Ac2VN3 [Immm] by ML-DFT-r2SCAN → shear elastic modulus 72 GPa
C12H12AgK5N2Pt22S4 [P-1] by ML-r²SCAN+rVV10 → shear elastic modulus 23.3 GPa
CuGe2As3 [Cc] by ML-DFT-r2SCAN → shear elastic modulus 43.0 GPa
Ta4MoN4 [P3m1] by ML-DFT-r2SCAN → shear elastic modulus 199 GPa
YRuCuGe2 [I-4m2] by ML-DFT-r2SCAN → shear elastic modulus 57 GPa
Sb3AsSe6 [Pmc21] by ML-r²SCAN+rVV10 → shear elastic modulus 13.5 GPa
GaSc3 [Pm-3m] by ML-DFT-r2SCAN → shear elastic modulus 46.1 GPa
GaCu2AgAu2S4 [Pnma] by ML-DFT-r2SCAN → shear elastic modulus 15.6 GPa
Sn4B30As4P [P-1] by ML-r²SCAN+rVV10 → shear elastic modulus 102 GPa
Ca3Ga2Sn3O12 [I41/acd] by ML-DFT-r2SCAN → shear elastic modulus 67 GPa
TmCu2Ga2 [I4/mmm] by ML-DFT-r2SCAN → shear elastic modulus 40.1 GPa
KSrSbO3 [P213] by ML-DFT-r2SCAN → shear elastic modulus 13.0 GPa
CaSb8As7P24 [R3m] by ML-DFT-r2SCAN → shear elastic modulus 18.7 GPa
Sc5Ti [P21/m] by ML-DFT-r2SCAN → shear elastic modulus 34.2 GPa
S4I2O15 [P1] by ML-r²SCAN+rVV10 → shear elastic modulus 11.5 GPa
magnesium metavanadate [Cmce] by ML-r²SCAN+D4 → shear elastic modulus 38.2 GPa